| Compound | Functional | Remark | ρ [g/cm^3] |
|---|---|---|---|
| amorphous As26Ge13Ti61 | ML-r²SCAN+rVV10 | a learned potential made the glass | 5.27 |